Task: estimate the ML-r2SCAN+rVV10 result for YMg(100) (Pm-3m) on top of Si(100) (Fd-3m) (remark: this method failed a lab check).
Answer: work of separation 3.01 J m-2